Estimates for ideal, clean interfaces

Q: What does estimated r2SCAN+rVV10 give for Sr₃SnO(110) with a Co₂Si(100) overlayer?
A: The work of separation is 1.76 J/m².

Q: What does estimated r2SCAN+rVV10 give for P-3m1 CaZn2As2(0001) on P-31m SrSb2O6(10-11)?
A: The work of separation is 0.94 J/m².

Task: estimate the estimated r2SCAN+rVV10 result for Fm-3m Pb(111) on I-42d MgSiAs2(001) (remark: this method failed a lab check: work of separation).
Answer: work of separation 0.92 J/m²

Q: What does estimated r2SCAN+rVV10 give for Zr₃GeO₈(001) with a BaS₃(001) overlayer?
A: The work of separation is 0.66 J/m².